Estimated by a model fitted to DFT

We ran surrogate HSE06 on a complex of a Br atom occupying an O site and a H interstitial in monoclinic HfO2 and found that its binding energy of the +4 complex is -0.43 eV.
We ran estimated HSE06 on the H_i-Li_i pair in wurtzite GaN and found that its complex binding energy, H_i(-1) + Li_i(+1) → H_i–Li_i(0) is 1.02 eV.